Machine-learning estimates, not calculations

When the zinc-lanthanum pair (Zn_{Ga}–La_{Ga}) in GaN is calculated with ML-estimated HSE06 hybrid DFT (remark: shallow levels aren't counted), the (+/0) charge transition level above the VBM is 0.1 eV.

We ran surrogate HSE06 hybrid DFT on the vacancy-strontium pair (Va_{O}–Sr_{Sc}) in cubic Sc2O3 (remark: shallow levels aren't counted) and found that its (+/0) charge transition level above the VBM is 3.81 eV.